Machine-learning estimates, not calculations

α-GaN, pair made of sodium replacing gallium and boron replacing gallium; surrogate HSE06 (remark: shallow levels aren't counted); transition level ε(1+/0) measured from the VBM: 0.26 eV
zinc-blende InP [F-43m], Fe on In's site next to Ga on P's site; ML-estimated HSE06 (remark: shallow levels aren't counted); transition level ε(1+/0) measured from the VBM: 0.62 eV
monoclinic ZrO₂ [P2₁/c, No. 14], Nᵢ migration, monoclinic, +5 charge state; surrogate r²SCAN; migration barrier: 1.59 eV
monoclinic Ga₂O₃, pair made of molybdenum replacing gallium and lithium replacing gallium; ML-estimated HSE06; complex binding energy (Fermi energy at the conduction band edge, energy released on pairing): 0.11 eV
4H-SiC, pair made of an oxygen interstitial and tantalum replacing silicon; surrogate HSE06 (remark: shallow levels aren't counted); transition level ε(1+/1-) measured from the VBM: 2.03 eV
wurtzite ZnO [P63mc], Ba on Zn's site next to Sn on Zn's site; ML-estimated HSE06; complex binding energy (neutral pair from neutral constituents, energy released on pairing): -0.04 eV
cubic CdTe, pair made of indium replacing cadmium and bromine replacing tellurium; surrogate HSE06; complex binding energy ((Br_Te–In_Cd)²⁺ from Br_Te¹⁺ + In_Cd¹⁺, energy released on pairing): -0.28 eV
sapphire (Al₂O₃), pair made of an iron interstitial and arsenic replacing oxygen; ML-HSE06; complex binding energy ((As_O–Feᵢ)³⁺ from As_O¹⁺ + Feᵢ²⁺, energy released on pairing): 0.64 eV
sinoite (Si₂N₂O), pair made of lanthanum replacing silicon and fluorine replacing nitrogen; ML-HSE06 (remark: shallow levels aren't counted); transition level ε(1-/3-) measured from the VBM: 5.95 eV
zinc-blende GaAs, pair made of a vacancy on the arsenic sublattice and lanthanum replacing gallium; ML-estimated HSE06 (remark: shallow levels aren't counted); transition level ε(1+/1-) measured from the VBM: 0.77 eV
rutile (TiO₂), pair made of antimony replacing titanium and arsenic replacing oxygen; estimated HSE06 (remark: shallow levels aren't counted); transition level ε(0/1-) measured from the VBM: 3.19 eV
monoclinic HfZrO₄ [Pc, No. 7], pair made of lutetium replacing zirconium and carbon replacing zirconium, ordered mixed crystal; estimated HSE06; complex binding energy ((C_Zr–Lu_Zr)¹⁻ from C_Zr⁰ + Lu_Zr¹⁻, energy released on pairing): 0.36 eV
Si [Fd-3m], Ga migration by the interstitial mechanism, diamond-cubic, charge +3; surrogate HSE06; migration barrier: 1.03 eV
ZnTe [F-43m], K on Zn's site next to interstitial Cu; surrogate HSE06; complex binding energy ((K_Zn–Cuᵢ)⁰ from K_Zn¹⁻ + Cuᵢ¹⁺, energy released on pairing): 0.57 eV
romarchite (SnO), pair made of tantalum replacing tin and nitrogen replacing oxygen; ML-HSE06; complex binding energy (Fermi energy at mid-gap, energy released on pairing): 0.43 eV
rutile GeO₂ [P4₂/mnm, No. 136], pair made of zirconium replacing germanium and fluorine replacing oxygen; ML-HSE06; complex binding energy (Fermi energy at the valence band edge, energy released on pairing): 0.17 eV
rutile SnO₂ [P4₂/mnm, No. 136], pair made of tantalum replacing tin and silicon replacing tin; surrogate HSE06; complex binding energy (Fermi energy at mid-gap, energy released on pairing): 0.21 eV
low quartz (SiO₂), pair made of calcium replacing silicon and arsenic replacing oxygen; estimated HSE06; complex binding energy ((As_O–Ca_Si)³⁺ from As_O²⁺ + Ca_Si¹⁺, energy released on pairing): 6.93 eV
polar orthorhombic HfO₂ [Pca2₁, No. 29], pair made of silicon replacing oxygen and silicon replacing hafnium; ML-HSE06; complex binding energy (Fermi level at the host's own trapped hole's level, energy released on pairing): 1.92 eV
GaSb-I, pair made of chlorine replacing antimony and carbon replacing antimony; ML-HSE06; complex binding energy ((C_Sb–Cl_Sb)¹⁺ from C_Sb¹⁻ + Cl_Sb²⁺, energy released on pairing): 0.41 eV
bixbyite In₂O₃ [Ia3̄, No. 206], indium divacancy; surrogate HSE06; complex binding energy (Fermi energy at mid-gap, energy released on pairing): 1.31 eV
diamond-cubic Ge [Fd-3m], Ga on Ge's site next to O on Ge's site; ML-estimated HSE06 (remark: shallow levels aren't counted); transition level ε(0/1-) measured from the VBM: 0.57 eV
CuAu-I ordered InGaAs₂, pair made of nickel replacing indium and niobium replacing indium, ordered mixed crystal; ML-HSE06; complex binding energy (neutral pair from neutral constituents, energy released on pairing): 0.35 eV
h-BN, pair made of a lithium interstitial and a vacancy on the boron sublattice; surrogate HSE06; complex binding energy (Fermi energy at mid-gap, energy released on pairing): 4.07 eV
A-La₂O₃, pair made of iodine replacing oxygen and fluorine replacing oxygen; ML-predicted HSE06 (remark: shallow levels aren't counted); transition level ε(4+/2+) measured from the VBM: 0.73 eV
hexagonal AlN [P6₃mc, No. 186], migration of the Mn_Al–V_Al pair, wurtzite, -1 charge state; ML-estimated r²SCAN; migration barrier: 2.84 eV
beta-Si₃N₄, pair made of zirconium replacing silicon and phosphorus replacing silicon; surrogate HSE06; complex binding energy ((P_Si–Zr_Si)²⁻ from P_Si¹⁻ + Zr_Si¹⁻, energy released on pairing): 0.77 eV
monoclinic InGaZnO₄ [P2/m, No. 10], pair made of titanium replacing zinc and niobium replacing zinc, ordered mixed crystal; surrogate HSE06 (remark: shallow levels aren't counted); transition level ε(5+/4+) measured from the VBM: 1.76 eV
ZnS [F-43m], Sb migration by the interstitial mechanism, zinc-blende, charge -1; ML-r²SCAN; migration barrier: 0.82 eV
zinc-blende AlAs [F-43m], B on Al's site next to a vacancy of Al; ML-estimated HSE06; complex binding energy ((B_Al–V_Al)²⁻ from B_Al⁰ + V_Al²⁻, energy released on pairing): 0.13 eV
cubic Sc₂O₃ [Ia3̄, No. 206], migration of the Se_O–V_O pair, bixbyite, +2 charge state; ML-r²SCAN; migration barrier: 2.14 eV
hexagonal BeO [P6₃mc, No. 186], migration of the C_O–V_O pair, wurtzite, +2 charge state; ML-predicted HSE06; migration barrier: 2.76 eV